crystal & space group & theory & result \\
\hline
Sr4Te3S & P2/c & ML-HSE06 & ion-clamped dielectric constant 5.07 \\
Y3Hg3Ti4 & I-43d & ML-r2SCAN & electronic contribution to the dielectric constant from r2SCAN 21.9 \\
MnTi2O5 & Cmcm & ML-HSE06 & ion-clamped dielectric constant 4.80 \\
Fe3WO6(BO3) & P6_3 & ML-HSE06, on the structure from r²SCAN & high-frequency dielectric constant (HSE06) 4.78 \\